Estimated by a model fitted to DFT

Calculations on Pm-3m BaMoO3(100) on Pm-3m MgAg(110) with surrogate r²SCAN+rVV10 yield a work of separation of 1.43 J/m². With surrogate r²SCAN+rVV10, we obtain for Pt(001) in contact with ZrSi₂(001) (C49 type) (remark: this method has passed no lab check, and failed one on pairs that react) a work of separation of 4.89 J/m². With surrogate r²SCAN+rVV10, we obtain for P63/mmc Co(0001) on I4/mmm Pt2Si(112) a work of separation of 3.82 J/m². Calculations on Pd₃Sn(110) [Pm3̄m] grown on NaErS₂(101̄1) [R3̄m] with surrogate r²SCAN+rVV10 (remark: this method failed a lab check: work of separation) yield a work of separation of 1.32 J/m². With surrogate r²SCAN+rVV10, we obtain for WC(101̄0) [P6̄m2] grown on CuI(111)A [F4̄3m] (remark: this method failed a lab check: work of separation) a work of separation of 1.2 J/m². With surrogate r²SCAN+rVV10, we obtain for V₃B₄(112) [Immm] grown on PtSi(101) [Pnma] a work of separation of 3.24 J/m². Calculations on Fm-3m ScSe(100) on P63mc GaN(10-10) with surrogate r²SCAN+rVV10 (remark: this method failed a lab check: work of separation) yield a work of separation of 1.6 J/m². With surrogate r²SCAN+rVV10, we obtain for Ca₂SnO₄(101) [Pbam] grown on AlGaAs₂(100) [P4̄m2] [zincblende (110)] a work of separation of 1.37 J/m². Calculations on YGe(010) [Cmcm] grown on Ti₆Ge₅(011) [Ibam] with surrogate r²SCAN+rVV10 yield a work of separation of 2.27 J/m². Calculations on SrMoO₄(001) [I4₁/a] grown on MgAs₄(101) [P4₁2₁2] with surrogate r²SCAN+rVV10 yield a work of separation of 0.68 J/m². Calculations on Tm(101̄1) [P6₃/mmc] grown on HfO₂(101) [P4₂/nmc] with surrogate r²SCAN+rVV10 (remark: this method failed a lab check: work of separation) yield a work of separation of 2.43 J/m². With surrogate r²SCAN+rVV10, we obtain for Nb₃Sn(100) [Pm3̄n] grown on HfTe₅(010) [Cmcm] a work of separation of 1.79 J/m².